# Properties predicted by machine learning for materials that may not exist (not calculations)

We ran ML-r2SCAN meta-GGA on orthorhombic Ba2GaSbN4 (Pmn21) and found that its static permittivity is 17.7.
We ran ML-r2SCAN meta-GGA on rhombohedral Zr7SnO8Se8 (R3) and found that its hole mass is 1.31 m_e.
When Fm-3m Co2FeAl(111) on Pnna GeAsSe(001) is calculated with ML-r2SCAN+rVV10 (remark: this method failed a lab check), the work of separation is 2.25 J/m².
We ran ML-r2SCAN meta-GGA on trigonal SrSnMo2O8 (P-3m1) and found that its predicted band gap is 3.19 eV.
We ran ML-r2SCAN+rVV10 with HSE06 band edges on the tetragonal SrGa4(112)/rhombohedral RbSmSe2(0001) interface, lattice match 2 (remark: this method failed a lab check; 4f levels left out) and found that its electron barrier is 2.38 eV.
We ran ML-r2SCAN meta-GGA on orthorhombic Sc2Co2Si (Immm) and found that its shear modulus is 52 GPa.
When amorphous Ta67Fe33 oxide is calculated with ML-r2SCAN+rVV10 (remark: a learned potential made the glass), the Young's modulus is 90 GPa.
When cubic Cu3NbSe4(110) grown on stannite-type Cu2CdSnTe4(001) is calculated with ML-r2SCAN+rVV10 with HSE06 band edges, the valence offset (film less substrate) is -0.55 eV.
We ran ML-r2SCAN with HSE06 band edges on HfMo2 on AlN(0001) (remark: this method failed a lab check) and found that its electron barrier is 3.05 eV.
When the cubic CoSi2(110)/tetragonal CdZnTe2(100) [zincblende (110)] interface is calculated with ML-r2SCAN+rVV10 with HSE06 band edges (remark: this method failed a lab check), the electron barrier is 0.61 eV.
We ran ML-HSE06 hybrid DFT on orthorhombic Hg2CdSe3 (Cmc21) and found that its predicted band gap is 0.43 eV.
When triclinic Mg3In2Se3S3 (P-1) is calculated with ML-r2SCAN meta-GGA, the bulk modulus is 39.6 GPa.
When RbK2Yb(AsO4)2 (P-3m1) is calculated with ML-r2SCAN and HSE06, the electronic permittivity is 2.66.
We ran ML-r2SCAN meta-GGA on the (1 2 0) surface plane of orthorhombic Ru3Se3S2O (Pccm) and found that its surface energy is 1.18 J/m2.
When NaNTa2O8 (P-1) is calculated with ML-r2SCAN meta-GGA, the predicted band gap is 3.04 eV.
We ran ML-r2SCAN meta-GGA on amorphous SiO2/HfO2 with an oxide layer of 50% Sm and 50% Te (remark: a learned potential made the glass; this method failed a lab check; the HfO2 is largely crystalline) and found that its threshold shift is -0.532 V.
When Sb-As-Ge-Se glass (20 at.% As, 15 at.% Ge and 6 at.% Se, balance Sb) is calculated with ML-r2SCAN with HSE06's shift (remark: a learned potential made the glass; this method failed a lab check), the predicted Tauc gap is 0.27 eV.
When Ca5Sb3 in contact with Si(100), with segregated Ti is calculated with ML-r2SCAN with HSE06 band edges (remark: this method failed a lab check), the electron barrier is 0.26 eV.
We ran ML-HSE06 hybrid DFT on a F dopant on an O site (F_O) in rhombohedral CaMg(TiO3)2 (R-3) (remark: further charges may be stable) and found that its transition level above valence band (+1/0) is 4.20 eV.
We ran ML-r2SCAN meta-GGA on the (1 1 0) surface plane of orthorhombic Ag3PO4 (Pmn21) and found that its surface energy is 0.41 J/m2.
When a Pr dopant on a Li site (Pr_Li) in orthorhombic LiSi2N3 (Cmc21) is calculated with ML-r2SCAN with HSE06 band edges (remark: further charges may be stable; 4f levels left out), the transition level above valence band (0/-1) is 5.42 eV.
When ML SnS/Ir(111) is calculated with ML-r2SCAN+rVV10, the unrelaxed work of separation is 1.86 J/m².
When bilayer CrAgSb2Te6 is calculated with ML-r2SCAN+rVV10 (remark: this method failed a lab check), the work of separation is 0.371 J/m².
We ran ML-r2SCAN meta-GGA on SrAl2AuSn (I4mm) and found that its plasma frequency is 4.30 eV.
We ran ML-r2SCAN+rVV10 on cubic Al4Bi3P (P-43m) and found that its predicted band gap is 0.41 eV.
When the (11-21) surface plane of hexagonal TaTi2 (P6222) is calculated with an ML model of the study of adsorption in HSE06+D4 (starting from r2SCAN's structures), the adsorption energy of Cl by HSE06+D4 is -3.11 eV.
When R-3m TlErS2(0001) on Pnma CaH2(011) is calculated with ML-r2SCAN+rVV10 with HSE06 band edges (remark: 4f levels left out), the valence offset (film less substrate) is 1.48 eV.
We ran ML-r2SCAN+U on Ca4Al2O7 (P21/c) and found that its shear modulus is 51 GPa.
When the (10-10) surface plane of hexagonal Gd2Co12P7 (P-6) is calculated with ML-r2SCAN meta-GGA, the surface energy is 1.87 J/m2.
We ran ML-r2SCAN meta-GGA on orthorhombic Ca5Fe17Zn8 (Amm2) and found that its shear modulus is 38.7 GPa.
When Sc3RuC4 in contact with AlP(001) is calculated with ML-r2SCAN with HSE06 band edges (remark: this method failed a lab check), the electron barrier is 0.32 eV.
We ran ML-HSE06 hybrid DFT on monoclinic Zr2CoBi (P21/m) and found that its predicted band gap is 0.00 eV.